Surrogate-model predictions

orthorhombic Cu$_3$Sn(100) covered by cubic PtSn$_2$(111) by ML-r2SCAN+rVV10 -> work of separation 1.4 J/m²
hexagonal rhenium(0001) covered by β-DyH$_2$(111) by ML-r2SCAN+rVV10 -> work of separation 2.92 J/m²